Properties predicted by machine learning for materials that may not exist (not simulated directly):

## largely disordered NiSr/amorphous ZrO2 stack
ML-r2SCAN results
remark: a learned potential made the glass
work of separation with slabs frozen at the interface geometry: 3.32 J/m^2

## Hf2Nb in Fd-3m
ML-r2SCAN results
estimated energy band gap: 0.00 eV